## Fr2GaNTl2Cl4 [P21, #4], (101) surface plane
ML-r2SCAN meta-GGA results
surface formation energy: 0.09 J/m2

## a-Sb-Te-Ti (33 at.% Te and 7 at.% Ti, balance Sb)
ML-r2SCAN+rVV10 results
remark: a learned potential made the glass
Young's modulus of elasticity: 27.7 GPa

## V3AuN [Cmmm, No. 65]
ML-r2SCAN meta-GGA results
incompressibility: 181 GPa

## Mn4MgN5 [I4/m], neutral N vacancy, N-rich
ML-r2SCAN meta-GGA results
formation energy: 0.70 eV